Estimates for ideal, clean interfaces

Fm-3m Yb(110) on I-42d CuGaS2(110) by ML-predicted r2SCAN+rVV10 (remark: this method failed a lab check: work of separation) → work of separation 2.06 J/m²
Pm-3m ScAl3(100) on I-4 ZnGa2Te4(100) by ML-predicted r2SCAN+rVV10 (remark: this method failed a lab check: work of separation) → work of separation 0.97 J/m²
Cu3Al (001)/PdCoO2 (01-12) interface by ML-predicted r2SCAN+rVV10 → work of separation 2.18 J/m²
tetragonal MoO2 (001)/TbMg (100) interface by ML-predicted r2SCAN+rVV10 → work of separation 3.82 J/m²
SiGe (110)/GeSe (001) interface by ML-predicted r2SCAN+rVV10 → work of separation 1.23 J/m²
As2O5 (100)/LiRhO2 (10-14) interface by ML-predicted r2SCAN+rVV10 → work of separation 1.98 J/m²
CuInSe2 (101)/AgInS2 (101) interface by ML-predicted r2SCAN+rVV10 → work of separation 1.28 J/m²
CaSb2O6 (10-12)/NaI (100) interface by ML-predicted r2SCAN+rVV10 → work of separation 0.52 J/m²
Nb3Ge (110)/Ni3Si (100) interface by ML-predicted r2SCAN+rVV10 → work of separation 4.8 J/m²
Ni3Sn4 (100)/ThRh3 (111) interface by ML-predicted r2SCAN+rVV10 → work of separation 3.21 J/m²
PtCoO2 (11-20)/hexagonal NbN (10-10) interface by ML-predicted r2SCAN+rVV10 → work of separation 2.02 J/m²
Co2Si (100)/YNbO4 (010) interface by ML-predicted r2SCAN+rVV10 (remark: this method failed a lab check: work of separation) → work of separation 1.57 J/m²